Estimates, from a fitted model

# ML-estimated band gap [eV]; ML-estimated compression modulus [GPa]
K0.15Cs0.85ClO4 = 7.70 15.8
NaPt₀.₈₈Rh₁.₁₂Se₄ (Fd-3m) = 0.86 54
Si₀.₉₈Rh₀.₀₂Te = 1.01 31.4
ZnSr₂SeO₆ = 3.85 139
Dy2.85La0.15CuGeS7 (P63) = 2.42 73
NiNaSe₄ = 1.05 31.0
K0.8Rb0.2AlZn2Br2O3 = 5.71 31.2
Cd₀.₉₆Zn₀.₀₄Sb = 0.49 46.5
PrN₅Si₃ = 4.24 166
Rb0.25K2.75TbCl6 = 6.21 16.7
PClO = 4.92 9.6
Sb₀.₂P₀.₈ = 0.45 36.5
V₂Co₀.₆Ni₁.₄O₇ = 1.88 103
Si0.39TeIn0.61 = 0.72 25.7
CeLiO₂ (I4₁/amd) = 2.71 103
ZnNa₃B₅Se₅O₅ = 3.52 24.3
BiBaS₃ = 1.27 41.2
Al₂HgTe₄ = 1.79 33.0
scandium(III) hydride (ScH₃) = 2.38 89
Zn0.95Cu0.05O = 3.13 140
Bi₃CdK₇Cl₂O₈ = 3.17 27.0
Cs3Bi1.78Sb0.22Br9 = 2.55 12.7
Ni₁.₉₂Pt₀.₀₈GeO₄ = 3.52 213
TlFe₀.₉₆Ga₀.₀₄Br₄ = 2.14 14.2
CuAlS0.2Te1.8 = 2.16 58
ZnAg₂GeSe₄ = 1.61 51
DyKO₂ = 5.75 86
Sn₂SbO₁.₅₅Se₀.₄₅I₃ = 1.62 19.4
I2O11Sb2Se = 3.58 41.0
InYFe₂S₅ = 1.02 67
Cs2AgAu(IBr2)2 = 1.38 16.3
Bi₃In₂S₇I = 1.56 36.1